The numbers that follow are not calculations or measurements: all are machine-learned estimates of what the specified method would give. Some random noise has been added.

The defect-pair binding energy (all species neutral, positive for attraction) for monolayer MoS2 with Si occupying one S site sitting right next to an adsorbed Fe atom, according to estimated HSE06, is about 2.7 eV.
Next is one F atom in an interstitial position and the Ti_Be substitutional defect side by side in wurtzite BeO, where estimated HSE06 puts the pair binding energy (neutral charge states, negative if unbound) at about 7.8 eV.
In estimated HSE06, the neutral-pair binding energy associated with a single Nb atom replacing Zn and substitutional Cl on the O site on neighbouring sites in wurtzite ZnO is about -1.4 eV.
Entry for Ta on the Be sublattice with the Co_i defect as its nearest neighbour in BeO: estimated HSE06 binding energy (separated minus paired, all defects neutral) = 1.35 eV.
Note that the estimated HSE06 binding energy for a pair of adjacent defects in monoclinic HfO2 comprising Fe at an interstitial site and the N interstitial (remark: all defects neutral) is 5.1 eV.
Checked the estimated HSE06 complex binding energy (sum of the two neutral formation energies minus that of the neutral pair) for one Cu atom in an interstitial position and Sb on the O sublattice side by side in α-Al2O3 and got 4.3 eV.
Checked the estimated HSE06 association energy (energy released on pairing, with all species neutral) for monolayer MoS2 containing F occupying one S site and a single Ti adatom as nearest neighbours and got 3.4 eV.
Method: estimated HSE06; property: neutral complex binding energy; structure: the Ge-on-Si substitution in the first coordination shell of the Nb_Si substitutional defect in ZrSiO4; value: 0.6 eV.
The binding energy for a substitutional W atom and the Re_C substitutional defect in adjacent positions in the C lattice (remark: all defects neutral), according to estimated HSE06, is about 1.3 eV.
As for Se occupying one O site and substitutional F on the O site in adjacent positions in the α-Al2O3 lattice, the binding energy (cost of moving the two defects far apart, all species neutral) with estimated HSE06 comes out at 0.05 eV.
Applied to F on the S sublattice directly beside W at an interstitial site in bulk 2H-WS2, estimated HSE06 gives the binding energy (neutral pair relative to its separate neutral parts, positive if bound) as 1.9 eV.
Modelling an interstitial Au atom captured by the Ce vacancy in CeO2 (Fm-3m) with estimated HSE06, one finds that the pair binding energy (neutral charge states, negative if unbound) is about 4.3 eV.
Method: estimated HSE06; property: binding energy (separated minus paired, all defects neutral); structure: a single Zn vacancy directly beside Sc occupying one Zn site in ZnTe; value: 2.14 eV.
